MgZnP4 [P41] by ML-r2SCAN+rVV10 shifted to the HSE06 gap -> estimated E_onset − E_g 0.247 eV
hexagonal YSi2(10-11) grown on hexagonal ZnO(10-10) by ML-r2SCAN+rVV10 -> shortest film–substrate distance 1.74 Å